Estimates for ideal, clean interfaces

According to surrogate r2SCAN+rVV10, hexagonal BaNiO3(10-10)/orthorhombic LaCrO3(110) has a work of separation W_sep of 1.24 J m⁻².
According to surrogate r2SCAN+rVV10, Ca(001) on Ti-ended Ti2SnC(0001) (211 MAX structure) (remark: this method has passed no lab check, and failed one on pairs that react) has a work of separation W_sep of 1.98 J m⁻².
At the surrogate r2SCAN+rVV10 level, C15 LuIr2(110)/orthorhombic Ca2Ge(011) (remark: this method failed a lab check: work of separation) shows a work of separation W_sep of 2.69 J m⁻².
According to surrogate r2SCAN+rVV10, TiO2(100) [P4_2/mnm]/layered antiperovskite Na4OI2(001) has a work of separation W_sep of 0.4 J m⁻².